Estimates from a network trained on simulations (not simulated directly).

With ML-r2SCAN with HSE06's shift, we obtain for amorphous Si71B22Al7 oxide (remark: a learned potential made the glass; this method failed a lab check) an estimated Tauc optical gap of 7.86 eV.
With ML-r2SCAN with HSE06's shift, we obtain for amorphous Ta85Mg15 oxide (remark: a learned potential made the glass; this method failed a lab check) an estimated Tauc optical gap of 4.71 eV.
With ML-r2SCAN with HSE06's shift, we obtain for a-Si₀.₈₂Sr₀.₁₈OxNy (N/(N+O) = 0.66) (remark: a learned potential made the glass; this method failed a lab check) an estimated Tauc optical gap of 4.70 eV.
With ML-r2SCAN with HSE06's shift, we obtain for a-Ta₀.₇₇Al₀.₂₃OxNy (N/(N+O) = 0.43) (remark: a learned potential made the glass; this method failed a lab check) an estimated Tauc optical gap of 3.36 eV.